Calculated results with some random noise added

Compound & Symmetry & System & Method & Remark & Result \\
\hline
bixbyite Sc2O3 & - & vacancy on the Sc site next to a H atom at an interstitial site & approximate HSE06 & the host may rearrange around v_Sc–H_i(+2); the host may rearrange around v_Sc(+1) & defect-pair binding energy for v_Sc(+1) + H_i(+1) → v_Sc–H_i(+2) 0.82 eV \\
alpha-SnO & P4/nmm & nearest-neighbor pair of substitutional N on the O sublattice and In on the Sn site & approximate HSE06 & - & binding energy of the neutral pair 0.46 eV \\
HfZrO4 & Pc & Y_Hf-Y_Zr pair, an ordered alloy & approximate HSE06 & - & binding energy (positive if they attract) (Y_Hf(0) + Y_Zr(0) → Y_Hf–Y_Zr(0)) 1.27 eV \\
monoclinic HfO2 & P21/c & N on O's site next to Sr on Hf's site & approximate HSE06 & - & stabilization energy of the pair in N_O(+1) + Sr_Hf(-2) → N_O–Sr_Hf(-1) 1.21 eV \\
α-Al2O3 & R-3c & Cl on O's site next to N on O's site & approximate HSE06 & the host may rearrange around Cl_O(-1) & binding energy (positive if they attract) (Fermi level at the conduction band's bottom) -0.22 eV \\
silicon & - & Ga_Si-Fe_i complex & approximate HSE06 & - & energy gain upon Ga_Si(-1) + Fe_i(+1) → Ga_Si–Fe_i(0) 0.42 eV \\
zinc-blende GaAs & - & vacancy on the Ga sublattice and B substituting for Ga on neighbouring sites & approximate HSE06 & B_Ga–v_Ga can rearrange into a lower defect; v_Ga can rearrange into a lower defect & binding energy for E_F pinned at mid-gap -0.22 eV \\
zinc-blende GaSb & - & Be on Ga's site next to Te on Sb's site & approximate HSE06 & - & binding energy when E_F lies at the valence band's top 0.58 eV \\